| Compound | Symmetry | Case | Functional | Remark | Result |
|---|---|---|---|---|---|
| 6H-SiC(0001) covered by ZrPd3 | - | - | ML-r2SCAN with HSE06 band edges | this method failed a lab check | n-type Schottky barrier height 1.3 eV |
| Zr(10-11) [P63/mmc]/NaYS2(10-14) [R-3m] interface | - | - | ML-r2SCAN+rVV10 | this method failed a lab check | W_sep 1.4 J m-2 |
| RbNaMoO8 | Pc | - | ML-r²SCAN | - | conduction-band effective mass 18 m0 |
| Tb3Pd3Ga8 | Cmcm | (100) surface | ML-r²SCAN | - | work function φ 4.1 eV |